Rough figures, taken from calculations and perturbed at random

approximate r2SCAN gives the +1 state of mobile interstitial H in Al2O3 (θ-phase) a migration energy (along [0 1 0]) of 0.45 eV.
approximate r2SCAN predicts that Ar migration by the interstitial mechanism in Si2N2O (space group Cmc21) (orthorhombic, charge 0) has a migration barrier (along [0 0 1]) of 1.17 eV.
approximate HSE06 predicts that the -2 state of vacancy-mediated N_Ge (V_Ge partner) in Ge (space group Fd-3m) (diamond-cubic, unpaired electrons: 1) (remark: The search reached its limit of time before it had tried every likely hop, so a lower path is likelier than usual; r2SCAN's barrier changed by +0.30 eV from the smaller supercell to the larger, so it may not be converged in the cell's size; At the lowest form or the saddle a carrier is only weakly bound, and spreads over much of the supercell) has a long-range migration barrier (in all three dimensions) of 2.32 eV.
approximate r2SCAN gives Na atom at an interstitial site with charge +1 in bulk 2H-WS2 (remark: r2SCAN's barrier changed by -0.16 eV from the smaller supercell to the larger, so it may not be converged in the cell's size) an activation energy for migration (within the (0 0 1) plane) of 1.79 eV.
approximate r2SCAN predicts that the Au_Ta–V_Ta complex in WC-type TaN has a rate-limiting migration barrier (within the (0 0 1) plane) of 3.36 eV.
approximate r2SCAN gives As(i)^+3 in hafnon, HfSiO4 a kinetic barrier to long-range diffusion (in all three dimensions) of 1.23 eV.
approximate r2SCAN predicts that the +2 state of Ca atom at an interstitial site in YF3 (space group Pnma) (orthorhombic) has a migration barrier (along [0 1 0]) of 1.12 eV.
approximate HSE06 gives interstitially diffusing H in the +1 charge state in CaF2 (space group Fm-3m) (fluorite-type) a hopping barrier for long-range diffusion (in all three dimensions) of 0.49 eV.
approximate HSE06 gives interstitial Na atoms with charge +1 in BeO (space group P63mc) (wurtzite) a migration energy (within the (0 0 1) plane) of 0.57 eV.
approximate r2SCAN predicts that interstitially diffusing In, q = +3 in La2O3 (space group P-3m1) (hexagonal) (remark: The lowest form's or the saddle's largest moves, in the smaller cell and then in HSE06, add up to over 0.8 Å, so HSE06's value is less sure) has a hopping barrier for long-range diffusion (within the (0 0 1) plane) of 1.09 eV.
approximate r2SCAN predicts that migration of interstitial beryllium in LiTaO3 (space group R3c) (rhombohedral, charge +2) has a hopping barrier for long-range diffusion (within the (0 0 1) plane) of 0.45 eV.
approximate HSE06 predicts that Zr interstitial with charge +2 in Y2O3 (space group Ia-3) (bixbyite) (remark: If the spin changes on the way, to 2 unpaired electrons, the barrier in r2SCAN could be as low as 2.01 eV; If the spin changes on the way, to 2 unpaired electrons, the barrier in HSE06 could be as low as 1.94 eV) has a long-range migration barrier (in all three dimensions) of 1.99 eV.
approximate HSE06 gives the +1 state of Au atom at an interstitial site in rutile SnO2 a migration enthalpy (along [0 0 1]) of 0.24 eV.
approximate r2SCAN gives S(i) [0] in BN (space group P63/mmc) (hexagonal) a migration barrier (within the (0 0 1) plane) of 0.11 eV.
approximate r2SCAN predicts that vacancy-assisted N on C sites (with V_C) with charge +2 in 3C-SiC (unpaired electrons: 1) has a migration barrier (in all three dimensions) of 4.5 eV.
approximate r2SCAN gives Mn migration by the interstitial mechanism in ZrSiO4 (space group I41/amd) (zircon-type, charge +3, unpaired electrons: 4) a migration energy (along [0 0 1]) of 0.76 eV.
approximate r2SCAN gives interstitial palladium diffusion in SrTiO3 (space group I4/mcm) (tetragonal, charge +2) a kinetic barrier to long-range diffusion (in all three dimensions) of 2.73 eV.
approximate r2SCAN predicts that interstitial indium diffusion in AlN (space group P63mc) (wurtzite, charge +1) (remark: r2SCAN's barrier changed by +0.47 eV from the smaller supercell to the larger, so it may not be converged in the cell's size) has a hopping barrier for long-range diffusion (within the (0 0 1) plane) of 0.65 eV.
approximate r2SCAN predicts that interstitial carbon diffusion in Ag (space group Fm-3m) (fcc) has a migration barrier (in all three dimensions) of 1.04 eV.